Estimates from a network trained on simulations for real and hypothetical materials (not first-principles results).

formula  space group  method  remark  result
monolayer WSe2 on Sc(10-10)  -  ML-r²SCAN+rVV10 with HSE06 band edges  this method failed a lab check  Φ$_{Bn}$ 0.85 eV
Ni host with Ir solute at T = 800 K  -  ML-r2SCAN  -  grain boundary segregation free energy -0.21 eV
a-B$_{0.59}$Al$_{0.41}$O$_{0.6}$N$_{0.6}$  -  ML-r2SCAN  a learned potential made the glass  static relative permittivity ε$_r$ 6.88
AgSnGeO$_5$  I$\bar{4}$  ML-r2SCAN  without LO-TO splitting  maximum zone-center phonon frequency (no LO-TO splitting) 804 1/cm
Mg7InAuSe5S4  Pna21  ML-r²SCAN+rVV10  -  effective mass of electrons 0.266 m_e
CdIBr  P3m1  ML-HSE06 with spin-orbit coupling where it matters, averaged at 300 K  -  average hole effective mass (HSE06) 1.23 m_e
NbO(VO$_4$)  P2$_1$/c  ML-r2SCAN  -  bulk modulus B$_0$ 57 GPa
Cr$_4$Pt$_2$O(0 0 1) surface  I4/mmm  ML-r2SCAN  -  surface energy γ 1.44 J m-2